Surrogate-model predictions

[ML-r²SCAN+rVV10] orthorhombic GeSe(001)/trigonal CaCd2P2(0001) interface: work of separation = 0.43 J m-2
[ML-r²SCAN+rVV10] D03 LaMg3(110)/body-centered cubic W(100) interface: work of separation = 3.29 J m-2